Estimates for ideal, clean interfaces

ML-estimated r2SCAN+rVV10 gives a cubic Ag(100)/hexagonal TaSi2(10-11) stack a work of separation (WoS) of 2.18 J/m².
ML-estimated r2SCAN+rVV10 predicts that Im-3m Ta(110) on Pm-3m K3OI(100) (remark: this method failed a lab check: work of separation) has a work of separation (WoS) of 1.85 J/m².
ML-estimated r2SCAN+rVV10 gives a tetragonal TaMoN(001)/cubic TbMg(100) stack a work of separation (WoS) of 2.25 J/m².
ML-estimated r2SCAN+rVV10 gives a cubic Ag(111)/cubic NdHg(111) stack a work of separation (WoS) of 1.76 J/m².
ML-estimated r2SCAN+rVV10 gives P63/mmc Ho(0001) on Fm-3m NbC(100) a work of separation (WoS) of 2.97 J/m².
ML-estimated r2SCAN+rVV10 gives P-3m1 Sm2O2S(0001) on Pnma SrGd2O4(001) a work of separation (WoS) of 1.24 J/m².
ML-estimated r2SCAN+rVV10 gives a hexagonal Ti2GaN(0001)/monoclinic Ni3Sn4(20-1) stack a work of separation (WoS) of 3.7 J/m².
ML-estimated r2SCAN+rVV10 predicts that Pnma NiGe(001) on I41/amd TiO2(101) (remark: this method failed a lab check: work of separation) has a work of separation (WoS) of 0.62 J/m².
ML-estimated r2SCAN+rVV10 gives a cubic ZnAl2O4(100)/tetragonal BaZrN2(001) stack a work of separation (WoS) of 1.97 J/m².
ML-estimated r2SCAN+rVV10 predicts that a cubic Co2FeAl(110)/orthorhombic YScO3(100) stack (remark: this method failed a lab check: work of separation) has a work of separation (WoS) of 1.39 J/m².
ML-estimated r2SCAN+rVV10 gives P63/mmc Dy(10-11) on P63/mmc Mg(0001) a work of separation (WoS) of 1.67 J/m².
ML-estimated r2SCAN+rVV10 predicts that a tetragonal Sn(100)/hexagonal Mg(10-10) stack has a work of separation (WoS) of 1.29 J/m².
ML-estimated r2SCAN+rVV10 predicts that Hf(0001) on Si3N4(10−10) (β-silicon nitride structure) (remark: this method failed its lab check) has an interfacial cleavage energy of 3.27 J/m².
ML-estimated r2SCAN+rVV10 gives a cubic C(111)/orthorhombic LaAsTe(001) stack a work of separation (WoS) of 2.01 J/m².
ML-estimated r2SCAN+rVV10 predicts that a hexagonal Sc5Si3(10-10)/cubic Co2MnGe(110) stack has a work of separation (WoS) of 3.58 J/m².
ML-estimated r2SCAN+rVV10 gives a cubic TiN(100)/tetragonal La2BiO2(103) stack a work of separation (WoS) of 1.14 J/m².